Surrogate-model predictions

Formula, Space group, System, Method, Remark, Result
theta-Al2O3, -, C on Al's site next to C on O's site, ML-HSE06, shallow levels aren't counted, ε(+1/0) − E_V 3 eV
wurtzite AlN, P63mc, Ag on Al's site next to Ga on Al's site, ML-estimated HSE06, shallow levels aren't counted, 0/-1 ionization level above the VBM 1.22 eV
bixbyite In2O3, -, nearest-neighbor pair of cadmium on the indium site and beryllium on the indium site, ML-estimated HSE06, shallow levels aren't counted, thermodynamic charge transition level (+2/+1) from the valence band 0.19 eV
HfZrO4, Pc, "complex of Y occupying one Zr site and the K interstitial at nearest-neighbour separation, an ordered alloy", ML-predicted HSE06, shallow levels aren't counted, ε(0/-2) referenced to the valence band edge 5.41 eV